| Crystal | Space group | Case | Functional | Remark | Result |
|---|---|---|---|---|---|
| SrGe(PS4)2 | C2/m | (11-2)-oriented surface, from the bulk band edges | ML-r2SCAN meta-GGA | - | VBM depth below vacuum 6.3 eV |
| RhSi on c-BN(001) | - | - | ML-r2SCAN meta-GGA | - | interface energy 4.2 J/m^2 |
| Mg5RhPt6 | Immm | - | ML-r2SCAN meta-GGA | - | estimated E_g 0.0 eV |
| ScNbO4(010)/AlGa3N4(010) [wurtzite (11-20)] interface | - | - | ML-r2SCAN+rVV10 with HSE06 band edges | - | barrier height for holes going from the film to the substrate -1.8 eV |
| junction between In0.9375Al0.0625As0.3125P0.6875 and GaAs1−xPx (x = 0.5625) on InP(001) | - | - | ML-HSE06 + spin-orbit coupling | this method failed a lab check | barrier height for electrons going from the first layer to the second layer 0.2 eV |
| a-SiO2/a-HfO2 interface with Ge–Ce oxide interlayer (cation ratio 50:50) | - | - | ML-r2SCAN meta-GGA | a learned potential made the glass; this method failed a lab check; the HfO2 is largely crystalline | Vth change -0.40 V |
| a-Si25.7Ta8.6O51.2N14.5 | - | - | an ML model of a learned potential | - | mass density 3.8 g cm⁻³ |
| V13Co8In9 | R3m | (11-20)-oriented surface | ML-r2SCAN meta-GGA | - | surface energy γ 1.8 J/m^2 |
| a-Sn21.3Zn8.1In4Hf3.3O63.3 | - | - | ML-r2SCAN+rVV10 | a learned potential made the glass | E 123 GPa |
| UTaAl2Si2W | P-62m | - | ML-r2SCAN meta-GGA | - | estimated E_g 0.0 eV |
| junction between InxGa1−xAs (x = 0.8125) and GaAs on InP(001) | - | - | ML-HSE06 + spin-orbit coupling | this method failed a lab check | barrier height for holes going from the first layer to the second layer -0.1 eV |
| PbHf0.25Sn0.75O3/Ca0.5Pb0.5Zr0.5Sn0.5O3 on SrZr0.75Sn0.25O3(001) | - | - | an ML model of a dielectric-dependent hybrid + spin-orbit coupling | this method failed a lab check | barrier height for electrons going from the first layer to the second layer 1.3 eV |
| monolayer GaSe supported on PdTe2 | - | - | ML-r2SCAN+rVV10 | - | work per unit area to rigidly separate the interface 0.2 J/m^2 |
| CaPaVO6 | Pbcn | - | ML-r2SCAN meta-GGA | - | r2SCAN electronic dielectric constant 4.6 |
| Y4Co3Ni | Cc | - | ML-r2SCAN meta-GGA | - | intraband plasma frequency 1.6 eV |
| amorphous germanium-antimony-selenium (28 at.% Ge, 6 at.% Sb and 66 at.% Se) | - | - | ML-r2SCAN with HSE06's shift | a learned potential made the glass; this method failed a lab check | estimated optical band gap (Tauc) 1.6 eV |
| CaPb7Zr12O32 | Cm | (31-3)-oriented surface | ML-r2SCAN+rVV10 | - | surface energy γ 1.1 J/m^2 |
| amorphous As39Te38P23 | - | - | ML-r2SCAN+rVV10 | a learned potential made the glass | energy of formation from the elements 0.1 eV atom⁻¹ |
| Sc8P8Se3O21 | P42/mmc | - | ML-r2SCAN meta-GGA | - | estimated E_g 0.9 eV |
| Ca2ZnAs2 | Cmc21 | - | ML-r2SCAN+rVV10 | without LO-TO splitting | highest-frequency Γ mode without LO–TO splitting 256 cm^-1 |
| CsGdMo2O8 | P2/c | - | ML-HSE06 hybrid DFT | - | electronic dielectric constant 3.3 |
| a-Si29.2Al4.1Ca1O65.6 | - | - | ML-r2SCAN+rVV10 | a learned potential made the glass | energy of formation from the elements -3.0 eV atom⁻¹ |
| ZrS2 | R3m | V on Zr's site | ML-r2SCAN+rVV10 with HSE06 band edges | further charges may be stable | (0/-1) defect level above the top of the valence band 0.8 eV |
| V2AlC/Ge(111) | - | - | ML-r2SCAN with HSE06 band edges | this method failed a lab check | n-type SBH 0.6 eV |
| 2L-ScOBr | - | - | ML-r2SCAN+rVV10 | this method failed a lab check | ideal work of separation 0.21 J/m^2 |
| Tl(0001) on Zr-ended CaZrO3(010) (orthorhombic perovskite structure) | - | - | ML-r2SCAN+rVV10 | this method failed a lab check | work of separation W_sep 0.6 J/m^2 |
| Ba3PuSe7 | Imm2 | (100)-oriented surface | ML-r2SCAN+rVV10 | - | VBM depth below vacuum 4.6 eV |
| YW4O12 | Fmmm | - | ML-r2SCAN+U | without LO-TO splitting | highest-frequency Γ mode without LO–TO splitting 888 cm^-1 |
| monolayer GaSe supported on Ag(110) | - | - | ML-r2SCAN+rVV10 with HSE06 band edges | this method failed a lab check | n-type SBH 0.5 eV |
| ordered BeTe0.5Se0.5 | R3m | native Se interstitial (Se_i) | ML-r2SCAN+rVV10 with HSE06 band edges | further charges may be stable | (+1/0) defect level above the top of the valence band 0.2 eV |
| Hf3Rh5/4H-SiC(0001) | - | - | ML-r2SCAN meta-GGA | - | interface energy 1.6 J/m^2 |
| a-Si28.8Al10.1O37.9N23.2 | - | - | ML-r2SCAN+rVV10 | a learned potential made the glass | E 149 GPa |